ML estimates.

[ML-r2SCAN+rVV10] Cd(0001)/IrO2(100) interface (remark: this method failed a lab check): work of separation (WoS) = 1.94 J m-2
[ML-HSE06 + spin-orbit coupling] junction between Al0.4375In0.5625P and In0.3125Al0.6875As0.5625Sb0.4375, pseudomorphic on InP(110) (remark: this method failed a lab check): ΔEc (In0.3125Al0.6875As0.5625Sb0.4375 relative to In0.5625Al0.4375P) = 0.26 eV
[ML-r²SCAN] (101)-oriented RuS2 surface in Pnnm, no. 58: ionization potential = 4.94 eV
[ML-r²SCAN] ScFe3Sn in Cmcm, (111) surface: specific surface energy = 1.59 J m-2
[ML-r2SCAN+rVV10] AlAsSeS glass (atomic ratio Al:As:Se:S = 23:30:23:24) (remark: a learned potential made the glass): energy of formation = -0.54 eV atom⁻¹
[ML-r2SCAN+rVV10] Ta(110)/NaF(110) interface (remark: this method failed a lab check): work of separation (WoS) = 0.91 J m-2
[ML-r²SCAN] LaFeB4 in Pbam, no. 55, single La ↔ B site swap, charge: 0: close anti-site pair energy = 7.73 eV
[ML-r²SCAN] AcLaThTeO4 in P4/mmm, no. 123: electron effective mass = 0.89 m₀
[ML-r2SCAN+rVV10] orthorhombic Ag2BaSnSe4(001) deposited on C15 YNi2(111) (remark: this method failed a lab check): work of interfacial separation = 2.46 J m-2
[ML-r2SCAN+rVV10 with HSE06 band edges] rock-salt LaBi(100)/cubic MgRh2O4(100) stack (remark: this method failed a lab check): Schottky barrier height for electrons = 1.52 eV
[ML-r2SCAN+rVV10] Mg2GeTe4 in I-4m2, no. 119: G = 11.5 GPa
[ML-r2SCAN+rVV10] Rb3Rh2Br9 in P6_3/mmc, no. 194 (remark: without LO-TO splitting): highest Γ-point phonon frequency = 258 cm⁻¹
[ML-r²SCAN] Ti2Pt3Ag in Pmm2, no. 25: plasma frequency = 4.04 eV
[ML-r2SCAN with hybrid band edges] amorphous In0.5Ta0.5O1.71N0.19 on Si (remark: a learned potential made the glass; this method failed a lab check): electron barrier height = 0.08 eV
[ML-r2SCAN with hybrid band edges] amorphous Y2O3 on Ga2AsSb (remark: a learned potential made the glass; this method failed a lab check): electron barrier height = 2.16 eV
[ML-r2SCAN+rVV10] monolayer ZrS2 on ZrC(100): unrelaxed W_sep = 0.90 J m-2
[ML-r2SCAN+rVV10] Mo(110)/LaInO3(100) interface (remark: this method failed a lab check): work of separation (WoS) = 2.73 J m-2
[an ML model of a dielectric-dependent hybrid + spin-orbit coupling] junction between β-Al0.25In0.25Ga1.5O3 and β-AlGaO3, pseudomorphic on β-Al1.5In0.5O3(−201) (remark: this method failed a lab check): ΔEc (β-AlGaO3 relative to β-Al0.25In0.25Ga1.5O3) = 0.69 eV
[ML-r²SCAN] PtCuZn4 in C2/m, no. 12: B0 = 140 GPa
[ML-HSE06+D3] MgSbTe2Cl in P2_1/m, no. 11 (remark: without LO-TO splitting): highest Γ-point phonon frequency = 321 cm⁻¹
[ML-r2SCAN with hybrid band edges] amorphous Sr0.7Ba0.3O1 on GaN (remark: a learned potential made the glass; this method failed a lab check): electron barrier height = 0.85 eV
[ML-r²SCAN] RuAs2 in Pnnm, no. 58, at T = 300 K: κL (isotopically pure) = 36 W m⁻¹ K⁻¹
[ML-r2SCAN with HSE06 band edges] Suzuki-type Na6CdCl8, Te_Cl defect (remark: further charges may be stable): E(0/+1) - E_VBM = 2.10 eV
[ML-r²SCAN] Cr4NiB in P4/mcc, no. 124: plasma frequency = 2.00 eV